Machine-learning estimates, not calculations

We ran ML-predicted r²SCAN+rVV10 on YB2(10-10) [P6/mmm] on Ti2AlN(0001) [P6_3/mmc] and found that its work of separation is 5.84 J/m².

We ran ML-predicted r²SCAN+rVV10 on P63/mmc Zr(0001) on P6/mmm La10Si8O3(10-10) and found that its work of separation is 2.63 J/m².

When PrCd(110) [Pm-3m] on NaCl(110) [Fm-3m] is calculated with ML-predicted r²SCAN+rVV10 (remark: this method failed a lab check: work of separation), the work of separation is 0.81 J/m².

When LuPd(100) [Pm-3m] on WSi2(001) [I4/mmm] is calculated with ML-predicted r²SCAN+rVV10, the work of separation is 3.38 J/m².

We ran ML-predicted r²SCAN+rVV10 on TaRu(110) [P4/mmm] on LaMg3(111) [Fm-3m] and found that its work of separation is 2.72 J/m².

When Zr5Te4(110) [I4/m] on CoPt(100) [P4/mmm] is calculated with ML-predicted r²SCAN+rVV10, the work of separation is 2.51 J/m².

We ran ML-predicted r²SCAN+rVV10 on WSi2(001) [I4/mmm] on NbAu2(11-20) [P6/mmm] and found that its work of separation is 3.56 J/m².

When Al4CO4(010) [Cmc2_1] on CoF2(101) [P4_2/mnm] is calculated with ML-predicted r²SCAN+rVV10, the work of separation is 1.98 J/m².

When Pm-3m SrTiO3(100) on I-4 Cu2ZnGeTe4(001) is calculated with ML-predicted r²SCAN+rVV10, the work of separation is 0.95 J/m².

We ran ML-predicted r²SCAN+rVV10 on R-3m PtTe(0001) on Fm-3m Co(111) and found that its work of separation is 1.96 J/m².

When Pa(110) [I4/mmm] on SnO2(101) [P4_2/mnm] is calculated with ML-predicted r²SCAN+rVV10 (remark: this method failed a lab check: work of separation), the work of separation is 6.49 J/m².

We ran ML-predicted r²SCAN+rVV10 on P3121 IrGe4(0001) on P-3m1 SrMg2N2(0001) (remark: this method failed a lab check: work of separation) and found that its work of separation is 1.77 J/m².

We ran ML-predicted r²SCAN+rVV10 on LiI(110) [Fm-3m] on Cu2CdGeTe4(001) [I-42m] and found that its work of separation is 0.35 J/m².

We ran ML-predicted r²SCAN+rVV10 on TiSi2(010) [Fddd] on Ta(110) [Im-3m] and found that its work of separation is 4.12 J/m².

We ran ML-predicted r²SCAN+rVV10 on Ta4AlC3(0001) [P6_3/mmc] on SiC(111)B [F-43m] (remark: this method failed a lab check: work of separation) and found that its work of separation is 5.43 J/m².

We ran ML-predicted r²SCAN+rVV10 on Na(100) [Im-3m] on K2Te(110) [Fm-3m] (remark: this method failed a lab check: work of separation) and found that its work of separation is 0.28 J/m².